Estimates only: a machine-learned model predicted what each named method would give, and no value below is a calculation or measurement. Some random noise has been added.

Applied to interstitial zinc complexed with interstitial boron (Zn(i)–B(i)) in rutile (TiO2), ML-predicted HSE06 hybrid DFT gives the pairing energy (positive if bound) for neutral defects as -0.9 eV.
The binding energy (neutral defects, energy released on pairing) obtained with ML-predicted HSE06 hybrid DFT for the Zr_i–O_i center in rutile (TiO2) is 2.9 eV.
Property: E$_b$ (neutral pair from neutral constituents, energy cost of separating the pair); system: a zirconium–palladium defect pair ($\mathrm{Zr_{Al}}$–$\mathrm{Pd_{Al}}$) in zinc-blende aluminum arsenide (F$\bar{4}$3m); ML-predicted HSE06 hybrid DFT value: 0.9 eV.
The table lists the ML-predicted HSE06 hybrid DFT pair binding energy for one antimony atom in place of a host Se atom in the first coordination shell of the antimony-on-Se substitution in single-layer MoSe2 (remark: all defects neutral) as 0.72 eV.
ML-predicted HSE06 hybrid DFT association energy (neutral pair from neutral constituents, positive if bound) for the Se-S pair (Se_O–S_i) in cubic Sc2O3: 0.6 eV.
Based on ML-predicted HSE06 hybrid DFT, the Eb (energy cost of separating the pair) for neutral defects for the Br-Mg pair (BrTe–MgZn) in zinc telluride ZnTe is estimated at 0.7 eV.
Method: ML-predicted HSE06 hybrid DFT; property: binding energy E_b (neutral defects, energy cost of separating the pair); structure: the (Nb_i–Au_i) defect complex in wurtzite aluminum nitride (No. 186); value: 2.44 eV.
Q: What is the ML-predicted HSE06 hybrid DFT binding energy (positive if they attract) (between neutral defects) for Cl on O's site next to interstitial N in rutile SnO2 (P42/mnm)? A: 1.5 eV.
Turning to Te on O's site next to interstitial B in β-Ga2O3 (C2/m), the ML-predicted HSE06 hybrid DFT binding energy (neutral pair from neutral constituents, isolated defects minus complex) amounts to -1.7 eV.
Within the ML-predicted HSE06 hybrid DFT approximation, the E_bind for neutral defects (positive if bound) for an interstitial Na atom adjacent to a Si atom occupying an O lattice site in bixbyite In2O3 takes the value 0.78 eV.
Using ML-predicted HSE06 hybrid DFT, we find that the complex binding energy (isolated defects minus complex) for neutral defects for the (Ag_Ga + N_i) complex in CuAu-I ordered GaInAs2 (ordered alloy structure) is about 0.6 eV.
For the binding energy (positive means attraction) for neutral defects of boron in an interstitial position next to bismuth at a substitutional site in cubic carbon (C) (Fd-3m, cubic), ML-predicted HSE06 hybrid DFT yields 2.4 eV.
When As on Sn's site next to interstitial F in rutile SnO2 (P42/mnm) is treated with ML-predicted HSE06 hybrid DFT, the association energy (positive = bound) for neutral pair from neutral constituents is 2.8 eV.
With the ML-predicted HSE06 hybrid DFT functional, the neutral-state binding energy for an adsorbed sulfur atom in the first coordination shell of an added carbon atom on top of the layer in single-layer MoSe2 works out to 1.3 eV.
In this work, the association energy (neutral pair from neutral constituents, energy released on pairing) for Cl on O's site next to Mg on Ga's site in β-Ga2O3 (C2/m) at the ML-predicted HSE06 hybrid DFT level is 4.3 eV.
For the binding energy of the complex (neutral defects, energy cost of separating the pair) of the complex formed by Au on the Ga site and an interstitial Au atom in monoclinic gallium(III) oxide, ML-predicted HSE06 hybrid DFT yields 0.65 eV.
Modelling interstitial Cl next to interstitial Cu in cubic Y2O3 (Ia-3) with ML-predicted HSE06 hybrid DFT, one finds that the binding energy (positive if they attract) (between neutral defects) is 3.88 eV.
The ML-predicted HSE06 hybrid DFT data give the pair binding energy (energy cost of separating the pair) for neutral pair from neutral constituents for a vacancy of O next to Na on Ga's site in InGaZnO4 (P2/m, an ordered alloy) as 4.67 eV.
